Surrogate-model predictions (not first-principles results)

| Compound | Symmetry | Case | Theory | Result |
|---|---|---|---|---|
| dysprosium tungstate (21-31) | R-3c, No. 167 | - | an ML model of the study of adsorption in HSE06+D4 (starting from r2SCAN's structures) | E$_{ads}$(F) from HSE06+D4 1.54 eV |
| Al$_{4}$Cu$_{3}$Sn (001) | I4/mmm, No. 139 | - | ML-RPBE | RPBE E$_{ad}$(OH) 0.05 eV |
| YAg4Zn | C2/m | (111) surface | ML-BEEF-vdW, on RPBE's structures | energy of adsorption E$_{ad}$ of hydrogen at the BEEF-vdW level -0.11 eV |
| Ir4Al3Ge | R3 | (21-31) surface | ML-RPBE | RPBE E$_{ad}$(CH$_{3}$) 0.59 eV |